# Neural-network predictions

According to ML-DFT-r2SCAN, the (010) facet of O3PbTi (space group No. 9) has a VBM depth below vacuum of 6.08 eV.
According to ML-r2SCAN+rVV10, the (111) facet of Cs2PaPu2Se6 (space group No. 12) has a VBM depth below vacuum of 3.09 eV.
At the ML-r2SCAN+U level, the (110) facet of Ca2Ni3O8 (space group No. 12) shows a VBM depth below vacuum of 5.27 eV.
At the ML-DFT-r2SCAN level, the (11-20) facet of I3In (space group No. 167) shows a VBM depth below vacuum of 6.65 eV.
At the ML-DFT-r2SCAN level, the (100) facet of AgSSbTe (space group No. 62) shows a VBM depth below vacuum of 5.06 eV.
At the ML-DFT-r2SCAN level, the (110) facet of Au2K3N13P6Sr4 (space group No. 36) shows a VBM depth below vacuum of 3.31 eV.
According to ML-r2SCAN+rVV10, the (0001) facet of InSe (space group No. 176) has a VBM depth below vacuum of 5.85 eV.
According to ML-DFT-r2SCAN, the (100) facet of C12H13N5O5 (space group No. 4) has a VBM depth below vacuum of 5.54 eV.
At the ML-DFT-r2SCAN level, the (110) facet of NaGdRe4O16·4H2O (space group No. 118) shows a VBM depth below vacuum of 7.83 eV.
According to ML-DFT-r2SCAN, the (210) facet of O5Y2Zr (space group No. 62) has a VBM depth below vacuum of 6.32 eV.
At the ML-DFT-r2SCAN level, the (102) facet of IrK4S6Sn (space group No. 38) shows a VBM depth below vacuum of 3.96 eV.
According to ML-DFT-r2SCAN, the (11-22) surface of BaAgSb (space group P-6m2) has a VBM depth below vacuum of 3.40 eV.